Output of a DFT surrogate for known or invented materials (not calculations)

Y5Na3P (P63/mcm) / ML-r2SCAN meta-GGA / interband ε2 at 5 eV 3.89
Ti5TeRh4 (P4/mmm) / ML-r2SCAN meta-GGA / interband ε2 at 5 eV 11.6
Al4CoPtSc2 (Amm2) / ML-r2SCAN meta-GGA / interband ε2 at 5 eV 9.3
Zn2MoV8 (C2/m) / ML-r2SCAN meta-GGA / interband ε2 at 5 eV 8.8
Ta4AlSi (P4/mcc) / ML-r2SCAN meta-GGA / interband ε2 at 5 eV 10.0
ZnCr2Co4HgN2 (P-1) / ML-r2SCAN meta-GGA / interband ε2 at 5 eV 8.45
Zn2Co5SiB2 (P3m1) / ML-r2SCAN meta-GGA / interband ε2 at 5 eV 10.4
Rh5Pt13Pd2Y4 (Pm-3m) / ML-r2SCAN meta-GGA / interband ε2 at 5 eV 7.46
RhMgN2 (Cmcm) / ML-r2SCAN meta-GGA / interband ε2 at 5 eV 5.65
Cr4TaZr (F-43m) / ML-r2SCAN meta-GGA / interband ε2 at 5 eV 11.6
Hf4Sn2GeBiSbC2 (P-6m2) / ML-r2SCAN meta-GGA / interband ε2 at 5 eV 10.4
BiMnSi (P-62m) / ML-r2SCAN meta-GGA / interband ε2 at 5 eV 9.0
La4Ni2Ge4Ga (C2/m) / ML-r2SCAN meta-GGA / interband ε2 at 5 eV 9.0
LaPt2Bi (P4/mmm) / ML-r2SCAN meta-GGA / interband ε2 at 5 eV 10.3
ScNb2Sn6 (P6/mmm) / ML-r2SCAN meta-GGA / interband ε2 at 5 eV 12.2
RuLa4Si (C2/c) / ML-r2SCAN meta-GGA / interband ε2 at 5 eV 7.08
Au3Cu4As (P4/mmm) / ML-r2SCAN meta-GGA / interband ε2 at 5 eV 5.91
ScBiSb (Cmcm) / ML-r2SCAN+rVV10 / interband ε2 at 5 eV 7.35
Al15Mg2La2 (R-3m) / ML-r2SCAN meta-GGA / interband ε2 at 5 eV 3.86
LiPt2 (I4/mmm) / ML-r2SCAN meta-GGA / interband ε2 at 5 eV 4.67
RuPd2Os12Fe9 (Pmm2) / ML-r2SCAN meta-GGA / interband ε2 at 5 eV 9.5
PdAl2Ba6 (C2/m) / ML-r2SCAN meta-GGA / interband ε2 at 5 eV 2.87
Pd2ZrGe (P4/mmm) / ML-r2SCAN meta-GGA / interband ε2 at 5 eV 10.0
Co4SiNiPt4Rh (I4mm) / ML-r2SCAN meta-GGA / interband ε2 at 5 eV 6.36
NbTiCN (Pm) / ML-r2SCAN meta-GGA / interband ε2 at 5 eV 11.3
GaPd3Ni4 (P-3m1) / ML-r2SCAN meta-GGA / interband ε2 at 5 eV 5.80
Si2Sn3Bi5Au5 (P4/mmm) / ML-r2SCAN meta-GGA / interband ε2 at 5 eV 4.09
HfSbAs (P4/nmm) / ML-r2SCAN meta-GGA / interband ε2 at 5 eV 13.0
OsCIn2 (P21/m) / ML-r2SCAN meta-GGA / interband ε2 at 5 eV 9.4
Zr4SrTe8 (R-3m) / ML-r2SCAN+rVV10 / interband ε2 at 5 eV 8.5
GaAuLa4Te2 (C2/m) / ML-r2SCAN+rVV10 / interband ε2 at 5 eV 8.29
InZnSrBa (F-43m) / ML-r2SCAN meta-GGA / interband ε2 at 5 eV 3.64